# A fitted model's guesses for materials that may not exist (not calculations)

1. CaGa5Si3 [Pm]: ML-r²SCAN bulk modulus K 65 GPa
2. L12 Rh3Ti: ML-r²SCAN ωp 6.15 eV
3. K2NaTe9P3RhAu2 [P1]: ML-HSE06 high-frequency relative permittivity 8.5
4. non-crystalline C66Bi34 (1.595 g/cc): ML-r2SCAN+rVV10 (remark: a learned potential made the glass) formation energy relative to the pure elements 0.33 eV atom⁻¹
5. O5SZn2 [I4/mmm, tetragonal]: ML-r²SCAN (remark: without LO-TO splitting) highest phonon wavenumber at q = 0 (without LO–TO splitting) 1186 1/cm
6. Si7H8O2S2 [P21/c]: ML-r2SCAN+rVV10 me* 1.86 m₀
7. BF6K3 [Cmc2_1, orthorhombic]: ML-r²SCAN hole eff. mass 21.9 m₀
8. non-crystalline P50H50 (2.090 g/cc): ML-r²SCAN (remark: a learned potential made the glass) static k value 10.0
9. La3O3S3Tb [P2_1/m, monoclinic], pair of La_Tb and Tb_La antisite defects, charge: 0: ML-r²SCAN energy cost of swapping two nearby atoms 0.11 eV
10. Nb2Te [P2_1/m, monoclinic]: ML-r²SCAN predicted energy band gap 0.00 eV
11. crystalline Nb3Ru on top of a-HfO2, with 7 interfacial O atoms per nm²: ML-r²SCAN (remark: a learned potential made the glass; this method failed a lab check) EWF 4.20 eV
12. Cd3O2F2 [P21/c]: ML-r²SCAN low-frequency dielectric constant 12.9
13. In3Mn4Pt [Pmmm, orthorhombic]: ML-r²SCAN ωp 3.65 eV
14. non-crystalline Sr0.57Ta0.43O0.946N0.466: ML-r²SCAN (remark: a learned potential made the glass) static k value 14.3
15. aluminum fluoride (10−10) (rhombohedral trifluoride type)/bismuth(0001) interface: ML-r2SCAN+rVV10 with HSE06 band edges n-type barrier height 2.06 eV
16. Cs4GeO8P2 [P-1, triclinic]: ML-r²SCAN formation enthalpy -2.29 eV atom⁻¹
17. (1 1 1)-oriented CaF3Fe surface [Pm-3m, cubic]: ML-r²SCAN surface formation energy 0.41 J m⁻²
18. TaIr3/aluminum arsenide (001) metal-semiconductor junction: ML-r2SCAN with HSE06 band edges (remark: this method failed a lab check) n-type barrier height 0.87 eV
19. PbSc3Te6 [C2/m]: ML-r²SCAN shear modulus 14.6 GPa
20. MgAu/InGaP2(001) metal-semiconductor junction: ML-r²SCAN γ_int 0.56 J m⁻²
21. CuGa4Mg8Se16Sn3 [P-1, triclinic]: ML-r²SCAN r2SCAN-calculated ε_inf 7.30
22. zinc selenide/Si0.875Sn0.125 heterojunction on Ge(110): ML-HSE06 with spin–orbit coupling (remark: this method failed a lab check) valence band offset Ev(first layer) − Ev(second layer) -1.15 eV
23. Ba2TbInS5 [Cmc21], Tb on Ba's site: ML-HSE06 (remark: further charges may be stable; 4f levels left out) (+/0) CTL above the VBM 2.69 eV
24. silver indium telluride (001) (I-42d)/molybdenum dioxide (10-1) (P2_1/c): ML-r2SCAN+rVV10 (remark: this method failed a lab check) separation work 0.62 J m⁻²